Estimated by a model fitted to DFT

P on O's site next to interstitial H in β-Ga2O3 was studied in ML-predicted HSE06, where its energy released by the reaction P_O(+3) + H_i(+1) → P_O–H_i(+4) equals -0.68 eV.
Within ML-estimated HSE06, the nearest-neighbour pair of substitutional S on the O site and one Co atom in an interstitial position in MgO (space group Fm-3m) is found to have a complex binding energy for total charge +1 of 0.24 eV.
Ba substituting for Al paired with interstitial N in wurtzite AlN (space group P63mc) was studied in surrogate HSE06 (remark: shallow levels aren't counted), where its ε(0/-1) − E_V equals 2.89 eV.
The Nb_Ti-Zn_Ti complex in rutile TiO2 was studied in estimated HSE06, where its pair binding energy (Nb_Ti(+1) + Zn_Ti(0) → Nb_Ti–Zn_Ti(+1)) equals 0.17 eV.
An empty Ge lattice site as a nearest neighbour of interstitial C in diamond-cubic Ge (space group Fd-3m) was studied in estimated HSE06 (remark: shallow levels aren't counted), where its transition level above valence band (-1/-2) equals 0.52 eV.
As in interstitial configuration carrying total charge +1 in La2O3 (hexagonal) was studied in estimated HSE06, where its migration energy equals 0.84 eV.
Within surrogate HSE06, the nearest-neighbour configuration of Cu at an interstitial site and one S atom in place of a host O atom in cubic In2O3 is found to have a binding energy (positive if they attract) (between neutral defects) of 0.41 eV.
As on N's site next to Cl on N's site in hexagonal GaN was studied in estimated HSE06, where its binding energy for E_F pinned at mid-gap equals 0.03 eV.
Within estimated r2SCAN, Si-site Hf with an adjacent Si vacancy in the 0 charge state in 3C-SiC is found to have a migration barrier of 5.01 eV.
Sc on Hf's site next to interstitial Mn in HfZrO4 (space group Pc) (an ordered alloy) was studied in ML-estimated HSE06, where its binding energy (positive if they attract) (Sc_Hf(-1) + Mn_i(+2) → Sc_Hf–Mn_i(+1)) equals 0.74 eV.
Substitutional hafnium on the aluminum sublattice next to a tantalum atom occupying an aluminum site in alpha-Al2O3 (space group R-3c) was studied in ML-predicted HSE06, where its binding energy (Fermi level at mid-gap) equals -0.69 eV.
Li in place of one Hf atom next to W on the Hf site in polar orthorhombic HfO2 (space group Pca21) was studied in estimated HSE06, where its binding energy of the pair in charge state +1 equals 0.85 eV.